Surrogate-model predictions

wurtzite GaN, Na on Ga's site next to interstitial F | ML-predicted HSE06 | binding energy of the complex formed via Na_Ga(0) + F_i(+1) → Na_Ga–F_i(+1) 1.61 eV
alpha-Al2O3, O vacancy beside an As_Al substitution | ML-estimated HSE06 | complex binding energy, As_Al(+1) + v_O(+1) → As_Al–v_O(+2) 1.99 eV
HfO2 in Pca21, single Hf vacancy in the first coordination shell of the Li interstitial | ML-estimated HSE06 | defect-pair binding energy for v_Hf(0) + Li_i(+1) → v_Hf–Li_i(+1) 1.87 eV
HfSiO4 in I41/amd, C atom occupying an O site paired with a Sb_Hf substitution | ML-HSE06 | complex binding energy with E_F at the conduction band's bottom -0.63 eV
alpha-quartz SiO2 in P3221, nearest-neighbor pair of a Ca_Si substitution and silver in place of one silicon atom | ML-predicted HSE06 | binding energy (attraction positive) for Ag_Si(0) + Ca_Si(+1) → Ag_Si–Ca_Si(+1) 2.61 eV
h-BN in P63/mmc, nearest-neighbor pair of Y replacing a B atom and Br in place of one N atom | surrogate HSE06 | binding energy at E_F = mid-gap 1.3 eV
zinc-blende GaP in F-43m, vacancy on the Ga sublattice and a single F interstitial on neighbouring sites | estimated HSE06 | binding energy (Fermi level at the valence band's top) 1.76 eV
β-Si3N4, Lu in place of one Si atom beside Be on the Si site | ML-estimated HSE06 | binding energy (positive if they attract) (Fermi level at the conduction band's bottom) -1.01 eV